| Crystal | Functional | Remark | Work of separation [J/m²] |
|---|---|---|---|
| niobium (110)/palladium silicide (0001) stack | ML-r2SCAN+rVV10 | this method failed a lab check | 3.7 |
| vanadium (110)/SnO2-terminated barium stannate (001) stack | ML-r2SCAN+rVV10 | this method failed a lab check | 3.6 |
| palladium (001)/Al-terminated Ta2AlC (0001) stack | ML-r2SCAN+rVV10 | this method failed a lab check | 5.0 |
| potassium (110)/tin dioxide (110) stack | ML-r2SCAN+rVV10 | this method failed a lab check | 1.5 |